Neural-network predictions for materials that may not exist (not calculations).

Compound; Space group; Functional; Electron effective mass [m_e]
Rb3InP2; P-1; ML-r2SCAN+rVV10; 0.225
intermetallic BaCaCdBi₂; Cmc2₁; ML-r2SCAN+rVV10; 0.204
H₃₆C₂₄Cl₆O₇; Pmmm; ML-r2SCAN+rVV10; 10.6
C₂H₆BF₄N₅; P1̄; ML-r2SCAN+rVV10; 4.8
C₁₂H₆N₁₈OK₂; C2/c; ML-r2SCAN+rVV10; 15.0
Al₂CdSe₂Te₂; Cccm; ML-r2SCAN+rVV10; 0.28
Rb2TaCl6; I4/mmm; ML-r2SCAN+rVV10; 2.31
CoF₂₆SrTa₃Ti₃; R3̄; ML-r2SCAN+U; 30